crystal  method  remark  low-frequency dielectric constant
melt-quenched amorphous silicon yttrium aluminum oxynitride (Si0.66Y0.27Al0.07O1.696N0.089)  ML-r2SCAN meta-GGA  a learned potential made the glass  8
melt-quenched amorphous Ca0.5Sc0.3Bi0.2O1.25  ML-r2SCAN meta-GGA  a learned potential made the glass  18
melt-quenched amorphous aluminum silicon oxynitride (Al0.65Si0.35O0.838N0.558)  ML-r2SCAN meta-GGA  a learned potential made the glass  8
amorphous Ti50La30Ba10Zr10 oxide  ML-r2SCAN meta-GGA  a learned potential made the glass  23
amorphous Ti68Co26Ba6 oxide  ML-r2SCAN meta-GGA  a learned potential made the glass  25
melt-quenched amorphous hafnium lanthanum lead oxynitride (Hf0.49La0.29Pb0.22O1.149N0.324)  ML-r2SCAN meta-GGA  a learned potential made the glass  23
melt-quenched amorphous Se0.42As0.39Ti0.19  ML-r2SCAN meta-GGA  a learned potential made the glass  17
amorphous Bi81Si19 oxide  ML-r2SCAN meta-GGA  a learned potential made the glass  23
amorphous Ba30W9Te33Se28  ML-r2SCAN meta-GGA  a learned potential made the glass  18
melt-quenched amorphous Ta0.57Hf0.19Al0.19Zr0.05O2.19  ML-r2SCAN meta-GGA  a learned potential made the glass  16
amorphous Al51Si40Hf9 oxide  ML-r2SCAN meta-GGA  a learned potential made the glass  6.9
melt-quenched amorphous silicon aluminum oxynitride (Si0.69Al0.31O0.81N0.69)  ML-r2SCAN meta-GGA  a learned potential made the glass  7.3
amorphous Zn85Mo15 oxide  ML-r2SCAN meta-GGA  a learned potential made the glass  15
melt-quenched amorphous P0.48Bi0.36La0.16O1.98  ML-r2SCAN meta-GGA  a learned potential made the glass  15
amorphous Zr73Ba27 oxide  ML-r2SCAN meta-GGA  a learned potential made the glass  20
melt-quenched amorphous Ti0.49Sn0.27In0.14Mg0.1O1.83  ML-r2SCAN meta-GGA  a learned potential made the glass  20
melt-quenched amorphous Sn0.72Ga0.12La0.1W0.06O1.95  ML-r2SCAN meta-GGA  a learned potential made the glass  15
melt-quenched amorphous Mg0.54Ga0.3Zn0.16O1.15  ML-r2SCAN meta-GGA  a learned potential made the glass  11
melt-quenched amorphous silicon boron oxynitride (Si0.76B0.24O1.123N0.505)  ML-r2SCAN meta-GGA  a learned potential made the glass  4.7
melt-quenched amorphous Zn0.75Ga0.19Sn0.06O1.16  ML-r2SCAN meta-GGA  a learned potential made the glass  13
melt-quenched amorphous Al0.53H0.33N0.14 (2.136 g/cc)  ML-r2SCAN meta-GGA  a learned potential made the glass  11
melt-quenched amorphous Hf0.48Y0.26Mg0.22Al0.04O1.63  ML-r2SCAN meta-GGA  a learned potential made the glass  18
amorphous La66Si19Ba15 oxynitride with 44% N  ML-r2SCAN meta-GGA  a learned potential made the glass  24
amorphous Sb32Ga11Te57  ML-r2SCAN meta-GGA  a learned potential made the glass  35